Q: What does ML-r²SCAN+rVV10 give for Cr₃C₂(001) deposited on Sc₂Si₂O₇(110) (remark: this method failed a lab check)?
A: The W_sep is 1.6 J/m².

Task: estimate the ML-r²SCAN+rVV10 result for Ba₄Sb₂O(001) deposited on HfMo₂(110) (remark: this method failed a lab check).
Answer: W_sep 1.8 J/m²

Q: What does ML-r²SCAN+rVV10 give for BiPO₄(101̄0) deposited on Ag₄SiO₄(111) (remark: this method failed a lab check)?
A: The W_sep is 0.8 J/m².

Task: estimate the ML-r²SCAN+rVV10 result for Ama2 Sr2SnS4(100) on I4/mmm Ba2ZnN2(110) (remark: this method failed a lab check).
Answer: W_sep 0.8 J/m²

Q: What does ML-r²SCAN+rVV10 give for YNi₂(110) deposited on hexagonal CdS(101̄0) (remark: this method failed a lab check)?
A: The W_sep is 2.1 J/m².

Task: estimate the ML-r²SCAN+rVV10 result for Bi(0001) deposited on Co₂FeAl(110), fit 3 (remark: this method failed a lab check).
Answer: W_sep 1.5 J/m²

Task: estimate the ML-r²SCAN+rVV10 result for Ca₂PI(101̄4) deposited on Ag₂O(110) (remark: this method failed a lab check).
Answer: W_sep 1.8 J/m²

Task: estimate the ML-r²SCAN+rVV10 result for NbSb₂(001) deposited on Ir₄Si₅(001) (remark: this method failed a lab check).
Answer: W_sep 3.0 J/m²

Q: What does ML-r²SCAN+rVV10 give for NbAu₂(112̄0) deposited on Pd₂Si(0001) (remark: this method failed a lab check)?
A: The W_sep is 3.3 J/m².

Task: estimate the ML-r²SCAN+rVV10 result for ScGe(001) deposited on MgSiAs₂(101) (remark: this method failed a lab check).
Answer: W_sep 1.4 J/m²

Task: estimate the ML-r²SCAN+rVV10 result for RhTe(101̄0) deposited on AlSb(110) (remark: this method failed a lab check).
Answer: W_sep 1.0 J/m²

Task: estimate the ML-r²SCAN+rVV10 result for Mo₃Si(100) deposited on CaZrO₃(010) (remark: this method failed a lab check).
Answer: W_sep 2.1 J/m²

Task: estimate the ML-r²SCAN+rVV10 result for SnO(001) deposited on TlF(100) (remark: this method failed a lab check).
Answer: W_sep 0.3 J/m²

Q: What does ML-r²SCAN+rVV10 give for Im-3m Mo(110) on Ia-3 In2O3(100) (remark: this method failed a lab check)?
A: The W_sep is 2.7 J/m².

Task: estimate the ML-r²SCAN+rVV10 result for P-3m1 ZrTe2(0001) on Fdd2 PdF4(100) (remark: this method failed a lab check).
Answer: W_sep 0.9 J/m²

Q: What does ML-r²SCAN+rVV10 give for LiTa₃O₈(110) deposited on CdO(100), fit 2 (remark: this method failed a lab check)?
A: The W_sep is 1.0 J/m².